These calculated values have been blurred a little, so none is exact.

For the Zn_Ga–v_Ga complex in CuAu-type GaInAs2 (ordered arrangement of the alloy atoms) (remark: Zn_Ga–v_Ga(-1) can rearrange into a lower defect; Zn_Ga–v_Ga can rearrange into a lower defect; v_Ga can rearrange into a lower defect), we find the approximate HSE06 binding energy (positive if they attract) (between neutral defects) to be 0.09 eV.
Approximate HSE06 puts the binding energy (positive if they attract) (between neutral defects) for the Sn_Si–N_i complex in elemental silicon at about 0.75 eV.
Method: approximate HSE06; property: binding energy (positive if they attract) (between neutral defects); structure: the Sb_Ge–H_i complex in argutite (germanium(IV) oxide); value: -0.20 eV.
This section concerns the Al_Ga–Ga_i complex in gallium mononitride (remark: the host may rearrange around Al_Ga–Ga_i(+1)), whose binding energy (positive if they attract) (between neutral defects) in approximate HSE06 is 0.59 eV.
Property: binding energy (positive if they attract) (between neutral defects); system: the Si_Zr–O_i complex in monoclinic zirconium(IV) oxide; approximate HSE06 value: about 0.75 eV.
At the approximate HSE06 level, the binding energy (positive if they attract) (between neutral defects) for the v_Se–v_Zn complex in zinc monoselenide is about 3.73 eV.
Next is the La_Hf–N_O complex in ferroelectric orthorhombic hafnium(IV) oxide, where approximate HSE06 puts the binding energy (positive if they attract) (between neutral defects) at 1.8 eV.
Method: approximate HSE06; property: binding energy (positive if they attract) (between neutral defects); structure: the Sn_In–Te_As complex in CuAu-type GaInAs2 (ordered arrangement of the alloy atoms); value: -0.6 eV.
As for the v_C–H_i complex in zinc-blende carborundum, the binding energy (positive if they attract) (between neutral defects) with approximate HSE06 comes out at about 3.5 eV.
The short answer is that the approximate HSE06 binding energy (positive if they attract) (between neutral defects) for the Sn_Si–Sn_Si complex in elemental silicon is about -0.33 eV.
